| Formula | Space group | Functional | Onset of direct absorption at 10 per μm [eV] |
|---|---|---|---|
| Mg2ErSbO6 | R3 | ML-r2SCAN shifted to the HSE06 gap | 6.09 |
| CuGe2Mo3F18 | Fm-3m | ML-r2SCAN+U shifted to the HSE06 gap | 3.05 |
| TeCl | P-3m1 | ML-r2SCAN shifted to the HSE06 gap+SOC | 1.95 |
| C10H14Cl4ZnN4 | P1 | ML-r2SCAN+rVV10 shifted to the HSE06 gap | 4.88 |
| Rb2HfBr2Cl4 | C2/m | ML-r2SCAN+rVV10 shifted to the HSE06 gap | 5.20 |
| BiSbH26C30Br2O6 | P-42m | ML-r2SCAN+rVV10 shifted to the HSE06 gap | 4.28 |
| Ni3Mo2O6N2 | R-3m | ML-r2SCAN shifted to the HSE06 gap | 3.67 |
| CaSc2SiN4 | Cmcm | ML-r2SCAN shifted to the HSE06 gap | 3.64 |